## junction between InSb$_{0.1875}$P$_{0.8125}$ and Si on In$_{0.0625}$Ga$_{0.9375}$As(001)
ML-HSE06+SOC results
remark: this method failed a lab check
electron barrier from the first layer into the second: -0.35 eV

## junction between MgTe$_{0.5}$S$_{0.5}$ and Al$_{0.6875}$In$_{0.3125}$As on InP(001)
ML-HSE06+SOC results
remark: this method failed a lab check
electron barrier from the first layer into the second: -0.42 eV

## junction between GaAs and AlSb$_{0.125}$As$_{0.875}$ on InP(001)
ML-HSE06+SOC results
remark: this method failed a lab check
electron barrier from the first layer into the second: 0.40 eV

## In0.5Ga0.5P/AlAs on GaAs(110)
ML-HSE06+SOC results
remark: this method failed a lab check
electron barrier from the first layer into the second: -0.06 eV

## junction between Ga$_{0.8125}$In$_{0.1875}$N and Ga$_{0.375}$Al$_{0.625}$N on GaN(10$\bar{1}$0)
ML-HSE06+SOC results
remark: this method failed a lab check
electron barrier from the first layer into the second: 1.11 eV

## junction between ZnTe$_{0.625}$S$_{0.375}$ and Ga$_{0.75}$In$_{0.25}$As on Ge(110)
ML-HSE06+SOC results
remark: this method failed a lab check
electron barrier from the first layer into the second: -0.60 eV

## junction between ZnTe and Zn$_{0.4375}$Mg$_{0.5625}$S$_{0.6875}$Te$_{0.3125}$ on Ge(110)
ML-HSE06+SOC results
remark: this method failed a lab check
electron barrier from the first layer into the second: -0.19 eV

## junction between Sn$_{0.125}$Ge$_{0.875}$ and Ge$_{0.53125}$Si$_{0.46875}$ on GaAs(001)
ML-HSE06+SOC results
remark: this method failed a lab check
electron barrier from the first layer into the second: -0.14 eV

## junction between GaP$_{0.375}$As$_{0.625}$ and Al$_{0.4375}$Ga$_{0.5625}$As$_{0.75}$Sb$_{0.25}$ on InAs(001)
ML-HSE06+SOC results
remark: this method failed a lab check
electron barrier from the first layer into the second: 0.40 eV

## Cd0.25Mg0.75S0.9375Se0.0625/In0.8125Al0.0625Ga0.125P on GaAs(001)
ML-HSE06+SOC results
remark: this method failed a lab check
electron barrier from the first layer into the second: -0.28 eV

## junction between Sn$_{0.09375}$Ge$_{0.90625}$ and Mg$_{0.375}$Zn$_{0.625}$Se on Si(110)
ML-HSE06+SOC results
remark: this method failed a lab check
electron barrier from the first layer into the second: 0.39 eV

## junction between Ge and In$_{0.4375}$Ga$_{0.5625}$As$_{0.9375}$P$_{0.0625}$ on GaAs(001)
ML-HSE06+SOC results
remark: this method failed a lab check
electron barrier from the first layer into the second: -0.27 eV

## junction between Ge and AlAs$_{0.3125}$P$_{0.4375}$Sb$_{0.25}$ on GaSb(110)
ML-HSE06+SOC results
remark: this method failed a lab check
electron barrier from the first layer into the second: 0.72 eV

## junction between In$_{0.1875}$Ga$_{0.8125}$As$_{0.4375}$Sb$_{0.5625}$ and Zn$_{0.375}$Cd$_{0.1875}$Mg$_{0.4375}$S$_{0.4375}$Se$_{0.5625}$ on GaSb(001)
ML-HSE06+SOC results
remark: this method failed a lab check
electron barrier from the first layer into the second: 0.39 eV

## junction between MgSe and Al$_{0.375}$In$_{0.625}$As on GaAs$_{0.5625}$Sb$_{0.4375}$(001)
ML-HSE06+SOC results
remark: this method failed a lab check
electron barrier from the first layer into the second: -0.61 eV

## junction between Al$_{0.5}$In$_{0.5}$As and AlSb on InP(001)
ML-HSE06+SOC results
remark: this method failed a lab check
electron barrier from the first layer into the second: 0.37 eV

## In0.5Al0.4375Ga0.0625P/GaAs0.8125P0.1875 on GaAs(110)
ML-HSE06+SOC results
remark: this method failed a lab check
electron barrier from the first layer into the second: -0.09 eV

## junction between Al$_{0.75}$Ga$_{0.25}$As$_{0.1875}$Sb$_{0.8125}$ and InP on GaSb(001)
ML-HSE06+SOC results
remark: this method failed a lab check
electron barrier from the first layer into the second: -0.87 eV

## junction between GaP and Ga$_{0.6875}$Al$_{0.3125}$As on AlP$_{0.625}$Sb$_{0.375}$(001)
ML-HSE06+SOC results
remark: this method failed a lab check
electron barrier from the first layer into the second: 0.22 eV

## junction between InSb$_{0.1875}$P$_{0.8125}$ and MgSe$_{0.8125}$S$_{0.1875}$ on InP(001)
ML-HSE06+SOC results
remark: this method failed a lab check
electron barrier from the first layer into the second: 0.86 eV

## Ge/Hg0.4375Zn0.5625S0.875Se0.0625Te0.0625 on Al0.625Ga0.375P(110)
ML-HSE06+SOC results
remark: this method failed a lab check
electron barrier from the first layer into the second: -0.36 eV

## junction between GaSb and In$_{0.5625}$Al$_{0.0625}$Ga$_{0.375}$As on InP(001)
ML-HSE06+SOC results
remark: this method failed a lab check
electron barrier from the first layer into the second: -0.84 eV

## junction between In$_{0.25}$Ga$_{0.75}$As$_{0.1875}$Sb$_{0.8125}$ and InAs on InAs(110)
ML-HSE06+SOC results
remark: this method failed a lab check
electron barrier from the first layer into the second: -0.65 eV

## junction between In$_{0.1875}$Al$_{0.25}$Ga$_{0.5625}$As and Al$_{0.3125}$Ga$_{0.6875}$As$_{0.8125}$Sb$_{0.1875}$ on AlP$_{0.5}$Sb$_{0.5}$(001)
ML-HSE06+SOC results
remark: this method failed a lab check
electron barrier from the first layer into the second: 0.18 eV

## junction between In$_{0.875}$Ga$_{0.125}$As$_{0.625}$P$_{0.375}$ and Al$_{0.8125}$Ga$_{0.1875}$As$_{0.875}$Sb$_{0.125}$ on GaAs(001)
ML-HSE06+SOC results
remark: this method failed a lab check
electron barrier from the first layer into the second: 0.61 eV

## In0.125Ga0.875N/Mg0.1875Zn0.8125O on In0.0625Ga0.9375N(0001)
ML-HSE06+SOC results
remark: this method failed a lab check
electron barrier from the first layer into the second: 0.23 eV

## junction between Ge and As on Si$_{0.1875}$Ge$_{0.8125}$(001)
ML-HSE06+SOC results
remark: this method failed a lab check
electron barrier from the first layer into the second: -0.09 eV

## junction between GaP$_{0.1875}$As$_{0.8125}$ and Ge on In$_{0.25}$Ga$_{0.75}$As(110)
ML-HSE06+SOC results
remark: this method failed a lab check
electron barrier from the first layer into the second: -0.09 eV

## junction between Al$_{0.9375}$In$_{0.0625}$As and Al$_{0.3125}$Ga$_{0.6875}$As$_{0.4375}$P$_{0.5625}$ on GaAs(001)
ML-HSE06+SOC results
remark: this method failed a lab check
electron barrier from the first layer into the second: 0.04 eV

## junction between Cd$_{0.3125}$Zn$_{0.6875}$Se and Zn$_{0.5625}$Cd$_{0.1875}$Mg$_{0.25}$Se on GaAs(110)
ML-HSE06+SOC results
remark: this method failed a lab check
electron barrier from the first layer into the second: 0.20 eV

## Al0.1875Ga0.8125As0.875P0.125/Al0.25Ga0.75As on Al0.75Ga0.25As(001)
ML-HSE06+SOC results
remark: this method failed a lab check
electron barrier from the first layer into the second: -0.01 eV

## Mg0.125Zn0.875O/Cd0.25Zn0.75O on ZnO(0001)
ML-HSE06+SOC results
remark: this method failed a lab check
electron barrier from the first layer into the second: -0.73 eV